A fitted model's guesses for materials that may not exist (not simulated directly)

ML-r2SCAN run on β-Ga2O3 (-201) with a CoSi2 overlayer finished: interfacial energy γ = -0.1 J m-2
ML-HSE06+D3 run on KMg2ScSe (Pnma) finished: estimated VBM–CBM gap = 0.0 eV
ML-r²SCAN+rVV10 run on Ba4FePO (I4mm) finished: estimated VBM–CBM gap = 0.0 eV
ML-r²SCAN+rVV10 run on Ca4SbC (#15) finished: ω_p = 1.8 eV